Estimates, from a fitted model

compound | ML-estimated point of fusion [kelvin]
Pb2Zr: 1300
Sn4.008P2.9Si0.02: 800
Cu0.91Ag0.09I: 830
ZnKCl3: 580
SrB2: 2100
RuIn: 1800
Mn5S: 1400
KLu2RuO6: 1900
Mn2CsF5: 1200
Li2.01As0.1Se0.99: 1400
Li4H4Ir: 890
LaBe2: 1400
Pt2Ga4Zr3: 1700
MgZn3F8: 1200
SiHgI6: 480
TiIn2CuO2: 1200
Zn2MgY2Si2O10: 1800
Cs3EuI6 (space group Fm-3m): 860
Ga9Nd26La8: 1100
Ca0.57Sr0.43F2: 1500
Fe3PbCl11: 580
Zr0.3Pb1.7O4: 1400
B12.22P0.78C2 (space group R-3m): 2600
VLi: 1000
Ta5Ge3: 2400
CrO: 2300
BaSCl: 1100
Al2B (space group Fd-3m): 1200
PbTl2CaS4: 1100
TlAuF4 (space group C2/c): 650
NiPrSb: 1600
Zn5Al2Li2Se9: 1400